# A fitted model's guesses for possibly hypothetical materials (not first-principles results)

We ran an ML model of an optimally tuned hybrid with spin-orbit coupling on RbLiGaSbTeO₈ in P4̄, #81 and found that its predicted energy gap is 5.62 eV.

When a-Ca₀.₉In₀.₁O₁.₀₅ on top of GaN is calculated with ML-r2SCAN with hybrid band edges (remark: a learned potential made the glass; this method failed a lab check), the conduction band offset (Ca₀.₉In₀.₁O₁.₀₅ minus GaN) is 0.55 eV.